Throughout this document, values are a machine-learned model's estimates of what the named functional would produce, not calculations or measurements. Some random noise has been added.

Our surrogate HSE06 estimate of the neutral complex binding energy for a pair of adjacent defects in SiGe comprising one Hf atom in an interstitial position and the Pd_Ge substitutional defect is 1.87 eV.
The total association energy (energy released when the vacancy and all dopants come together, all species neutral) that surrogate HSE06 assigns to the Al2SeV cluster in Si is 5.2 eV.
With exchange and correlation described by surrogate HSE06, the attachment energy (one extra neutral interstitial joining a neutral cluster, positive if bound) for a vacancy whose nearest neighbours include four Zn in germanium after capturing an extra C atom between lattice sites is 2.88 eV.
For reference, the surrogate HSE06 full dissociation energy (cost of separating the cluster into a vacancy and individual dopants, all neutral) for a cluster of one Sb and three Ga substituted next to a vacancy in Ge (Fd-3m) is 2.98 eV.
The table lists the surrogate HSE06 pair binding energy (neutral charge states, negative if unbound) for the nearest-neighbour configuration of one Cl atom in place of a host Si atom and Au on a host lattice site in silicon as about 2.5 eV.
Entry for the Pt interstitial trapped by the Sb4V complex in germanium: surrogate HSE06 interstitial binding energy (relative to the existing neutral cluster and a distant neutral interstitial, positive if bound) = 1.7 eV.
The surrogate HSE06 data give the neutral complex binding energy for the 1NN complex of a single Zr interstitial with one Cl atom in place of a host Si atom in silicon as 2.7 eV.
In surrogate HSE06, the neutral binding energy (referenced to the two isolated neutral defects, positive if pairing is favoured) associated with a complex of Ru on a host lattice site and a single Fe atom replacing Ge at nearest-neighbour separation in germanium is 1.18 eV.
What does surrogate HSE06 give for the neutral-state binding energy of Sc substituting for Si and a substitutional Ge atom in adjacent positions in the silicon lattice? 0.0 eV.
The pair stabilization energy (energy saved by combining two neutral defects into a neutral complex) obtained with surrogate HSE06 for substitutional Cr on the Ge site paired with one O atom in place of a host Ge atom at nearest-neighbour distance in SiGe, ordered as zinc blende (the real alloy is random) is 1.4 eV.
Surrogate HSE06 predicts the binding energy (energy released when two neutral defects form a neutral pair) for a single S atom replacing Ge with Ba at a site normally held by Ge as its nearest neighbour in SiGe (F-43m) to be 2.43 eV.
With the surrogate HSE06 functional, the total binding energy for a vacant site bordered by three S and one Zn in substitutional positions in germanium (remark: all defects neutral) works out to 7.42 eV.
For the trap binding energy (last interstitial only, all species neutral, positive if trapped) for the defect in Ge made by adding the Ru interstitial to the Mg2V complex, the surrogate HSE06 value is 2.5 eV.
Our surrogate HSE06 estimate of the binding energy for the Ru_i defect as a nearest neighbour of Pd on a host lattice site in Si (remark: all defects neutral) is 2.08 eV.
The interstitial trapping energy that surrogate HSE06 assigns to Ru at an interstitial site trapped by the vacancy-centred SnV cluster in Ge (Fd-3m) (remark: all defects neutral) is about 3.3 eV.
